Surrogate-model predictions

| Compound | Functional | Remark | Separation work [J/m^2] |
|---|---|---|---|
| film of molybdenum mononitride (101̄1) on silver cobalt oxide (0001) | estimated r2SCAN+rVV10 | this method failed a lab check: work of separation | 1.94 |